ML-r2SCAN shifted to the HSE06 gap predicts that Sr5GdLu2Ni3Pb2O14 [P-1, No. 2] has a birefringence at 589 nm of 0.30.
ML-r²SCAN predicts that KLiSe2O7 [P-1, No. 2] has a distance to the next conduction band of 0.83 eV.